Estimated by a model fitted to DFT

{"compound": "CoSi2", "system": "O_Co–V_Co pair, fluorite-type", "method": "ML-estimated r2SCAN", "migration barrier [eV]": 2.88}
{"compound": "ZrO2", "space_group": "P42/nmc", "system": "Be(Zr) diffusing via V(Zr) in the -6 charge state, tetragonal", "method": "estimated r2SCAN", "migration barrier [eV]": 2.25}
{"compound": "SiC", "space_group": "F-43m", "system": "Ni_Si + V_Si complex with charge +2, 3C", "method": "ML-estimated HSE06", "migration enthalpy [eV]": 6.02}
{"compound": "cubic Al5Y3O12", "space_group": "#230", "system": "vanadium diffusing interstitially, garnet, charge state +1", "method": "ML-estimated HSE06", "migration barrier [eV]": 1.02}
{"compound": "AlN", "space_group": "P63mc", "system": "interstitial Ag with charge 0, wurtzite", "method": "ML-predicted r2SCAN", "migration energy [eV]": 0.68}
{"compound": "Al2O3", "space_group": "R-3c", "system": "interstitially diffusing C carrying total charge 0, corundum", "method": "ML-estimated HSE06", "kinetic barrier to long-range diffusion [eV]": 2.68}
{"compound": "HfSiO4", "system": "+1 state of B_int, zircon-type", "method": "surrogate r2SCAN", "energy barrier for diffusion (excluding formation) [eV]": 1.23}
{"compound": "ZnTe", "space_group": "F-43m", "system": "C_Te-V_Te pair, q = 0, zinc-blende", "method": "estimated HSE06", "migration enthalpy [eV]": 1.95}
{"compound": "Y2O3", "space_group": "Ia-3", "system": "interstitial chlorine diffusion, bixbyite, charge +1", "method": "surrogate r2SCAN", "migration barrier [eV]": 1.63}
{"compound": "InP", "space_group": "F-43m", "system": "vacancy-mediated chlorine diffusion, zinc-blende, on P's site, paired with a vacancy of P, charge -1", "method": "estimated r2SCAN", "migration energy [eV]": 2.13}
{"compound": "anatase TiO2", "system": "I on interstitial sites in charge state -1", "method": "ML-estimated HSE06", "activation energy for migration [eV]": 0.93}
{"compound": "Si", "space_group": "Fd-3m", "system": "Mg migration by the vacancy mechanism, diamond-cubic, on Si's site, paired with a vacancy of Si, charge -4", "method": "ML-predicted r2SCAN", "migration barrier [eV]": 1.98}
{"compound": "bixbyite Sc2O3", "system": "Hf substituting Sc and migrating via a Sc vacancy with charge -2", "method": "ML-r2SCAN", "migration barrier [eV]": 3.15}